Provenance: each value below was estimated by a machine-learned model emulating the named method, and none was calculated or measured. Some random noise has been added.

When interstitial Cr at the interface of Si(111) with an overlayer of Ir (fcc) (remark: an idealized interface) is treated with estimated r2SCAN, the energy of segregation (dopant at the optimal interface site minus dopant in the semiconductor) is -1.8 eV.
Within estimated r2SCAN, the segregation energy per atom (most stable interface position minus a position inside the semiconductor) for a single C atom replacing Si at the boundary between SiGe₃(001) and a film of ZrO₁.₇₁N₀.₁₉ (remark: an idealized interface; a learned potential made the glass) comes to -0.7 eV.
The interface segregation energy (lowest-energy interface site minus semiconductor bulk site) obtained with estimated r2SCAN for the Bi-on-Si substitution in the interfacial region of Er (hcp)/Si(111) (remark: an idealized interface) is about -0.80 eV.
Estimated r2SCAN | a single Hf interstitial at the interface between TiNi₂Ga and Si(001) (remark: an idealized interface) | bulk-to-interface transfer energy (dopant energy at the best interface site minus that in the semiconductor) | -2.1 eV
The estimated r2SCAN prediction for the segregation energy (energy change on moving the dopant from inside the semiconductor to its most stable interface site) of Te substituting for Si at the interface of Si(111) with an overlayer of RhSn (remark: an idealized interface) is about -2.2 eV.
Estimated r2SCAN predicts the interface segregation energy (referenced to the dopant inside the semiconductor, negative if the best interface site attracts it) for one Nb atom in an interstitial position in the interfacial region of Tb₂O₃/Si(001) (remark: an idealized interface; a learned potential made the glass) to be -4.94 eV.
The estimated r2SCAN result for the segregation energy per atom (most stable interface position minus a position inside the semiconductor) of an extra Ru atom between lattice sites where PtGa₂ (fluorite type) meets Si(111) (remark: an idealized interface) is -1.8 eV.
Q: What is the estimated r2SCAN interfacial segregation energy for TaYO₄ on Si(001) with one Te atom in place of a host Si atom at the interface (remark: an idealized interface; a learned potential made the glass)? A: -1.16 eV.
For Pt₂Si on Si(111) with substitutional Bi at the interface (remark: an idealized interface), the interface segregation energy (referenced to the dopant inside the semiconductor, negative if the best interface site attracts it) expected from estimated r2SCAN is about -0.78 eV.
With estimated r2SCAN, the dopant segregation energy for substitutional Te located at the Si(110)/Mg boundary (remark: an idealized interface) is -1.6 eV.
If you need the interface segregation energy (lowest-energy interface site minus semiconductor bulk site) for the In-on-Si substitution at the interface between TiPt₃ and Si(001) (remark: an idealized interface), estimated r2SCAN gives about -1.0 eV.
Estimated r2SCAN predicts the segregation energy (minimum dopant energy over interface sites minus its energy within the semiconductor) for one Cr atom in an interstitial position at the interface of Si(001) with an overlayer of TaMoN (remark: an idealized interface) to be -3.02 eV.
Note that the estimated r2SCAN segregation energy per dopant atom for interstitial Au at the plane of contact between Ti (hcp) and Ge(110) (remark: an idealized interface) is -3.88 eV.
